Estimates, from a fitted model

Columns: ML-estimated static dielectric constant; ML-estimated enthalpy of formation [eV/atom]; ML-estimated band gap [eV]; ML-estimated thermal conductivity [W/(m K)]
Gd5As2S10Cl, 17.5 -1.72 2.31 0.9
MgBaO2 (Fm-3m, no. 225), 15.8 -2.94 4.98 2.7
GdNbGeO6, 20.1 -2.92 4.18 3.1
Ge3As4, 17.5 -0.07 0.82 5.1
Nd2MgHfO6, 21.3 -3.67 5.37 3.1
Sr2Ti(GeO4)2, 20.6 -2.77 4.34 1.8
Ba4PrGa3O10, 15.7 -2.86 4.54 1.5
NaSi2BiSe6, 20.1 -0.58 1.40 0.68
CeTaTeO6, 25.6 -2.73 2.74 2.0
Fm-3m Li0.98Cu0.02Cl, 10.8 -2.09 7.29 3.0
BeGaGeHO5, 7.4 -2.16 5.57 6.0
Sr0.2La0.8CoO3, 24.3 -2.52 0.77 3.5
SrHf0.2Ti0.8O3, 205 -3.50 3.28 4.8
Yb(HO)3, 11.9 -2.07 4.41 3.5
Ca4LaNb6Al3O25, 29.5 -3.21 4.02 1.3
Zn0.45Ba2.55MgNb2O9, 31.7 -3.13 3.84 1.9
AsVH5NO6, 6.5 -1.23 3.20 1.2
P1 Pb4Hf2Ta2O13, 176 -2.58 3.33 1.3
MgAs2, 13.3 -0.41 1.58 4.0
CsTaSi3S9, 8.6 -1.01 2.63 1.0
Bi3.2La0.8O12PdSe4, 14.2 -1.28 2.25 1.2
TaCa2AlO6, 20.3 -3.44 4.97 3.7
BaAg2Bi2S5, 43.4 -0.69 1.14 0.38
Hf2Fe2O7, 26.3 -2.85 2.05 5.3